Neural-network predictions

crystal & symmetry & system & method & remark & result \\
\hline
tetragonal SnZn$_{12}$Al$_{5}$Gd$_{3}$ & P4/mmm & - & ML-DFT-r2SCAN & - & estimated E$_{g}$ 0.0 eV \\
cubic Sn & Fd-3m & dilute-limit Ge incorporation & ML-DFT-r2SCAN & - & enthalpy of dissolution of the solute from its elemental form 0.3 eV \\
Ba3GaTe4Cl & I4/mcm & - & ML-r²SCAN+rVV10 & - & m$_{h}$* 0.7 mₑ \\
orthorhombic YPO$_{3}$ & Pnma & - & ML-r²SCAN+U & - & direction-averaged coefficient of linear thermal expansion (CLTE) at 300 K 9 ×10⁻⁶ K⁻¹ \\
monoclinic GaZn$_{3}$N$_{3}$ & P2/m & - & ML-DFT-HSE06 & - & electronic contribution to the dielectric constant 6.5 \\
tetragonal Sr$_{2}$N$_{2}$S & P4$_{2}$/mmc & - & ML-DFT-r2SCAN & - & ε$_{∞}$ (r2SCAN) 5.2 \\
glassy Ga$_{16}$Ge$_{17}$As$_{31}$S$_{36}$ (at.%) & - & - & ML-r²SCAN+D3 & a learned potential made the glass & formation energy -0.2 eV/atom \\
monoclinic Rh$_{9}$Pt$_{8}$Ni$_{4}$Cu$_{6}$ & Pm & - & ML-DFT-r2SCAN & - & plasma energy 3.8 eV \\